Machine-learning estimates, not calculations

According to ML-predicted r²SCAN+rVV10, Pm-3m TiTc(110) on Pm-3m SmRh(100) has a work of interfacial separation of 4.32 J m-2.
At the ML-predicted r²SCAN+rVV10 level, a Ni5Ge3 (110)/MnAs (10-10) stack shows a work of interfacial separation of 2.12 J m-2.
According to ML-predicted r²SCAN+rVV10, a Na (110) coating on Al-terminated Nb2AlC (0001) (remark: this method has passed no lab check, and failed one on pairs that react) has a work of separation (WoS) of 1.15 J m-2.
At the ML-predicted r²SCAN+rVV10 level, Rh(111) on ZrO2(110) (polar orthorhombic hafnia structure) (remark: this method failed a lab check: a work of adhesion's change between two substrates) shows a work of separation (WoS) of 1.81 J m-2.
According to ML-predicted r²SCAN+rVV10, I41md TaAs(001) on Fm-3m PbTe(100) (remark: this method failed a lab check: work of separation) has a work of interfacial separation of 1.64 J m-2.
According to ML-predicted r²SCAN+rVV10, a Re (0001)/Al (100) stack has a work of interfacial separation of 4.29 J m-2.
According to ML-predicted r²SCAN+rVV10, a Mo (111)/rhombohedral BaTiO3 (11-20) stack (remark: this method failed a lab check: work of separation) has a work of interfacial separation of 1.92 J m-2.
According to ML-predicted r²SCAN+rVV10, I4/m Nb5Te4(100) on Pmn21 Ag3AsS4(010) (remark: this method failed a lab check: work of separation) has a work of interfacial separation of 0.46 J m-2.
At the ML-predicted r²SCAN+rVV10 level, a Na (110) coating on LaGaO3 (120) (remark: this method failed a lab check: a work of adhesion's change between two substrates) shows a work of separation (WoS) of 0.92 J m-2.
According to ML-predicted r²SCAN+rVV10, a KPrO2 (10-14)/cubic HfO2 (110) stack has a work of interfacial separation of 1.59 J m-2.
At the ML-predicted r²SCAN+rVV10 level, a TiGa3 (101)/SnS2 (0001) stack (remark: this method failed a lab check: work of separation) shows a work of interfacial separation of 1.7 J m-2.
According to ML-predicted r²SCAN+rVV10, a TmTl (100)/CuInS2 (101) stack (remark: this method failed a lab check: work of separation) has a work of interfacial separation of 2.82 J m-2.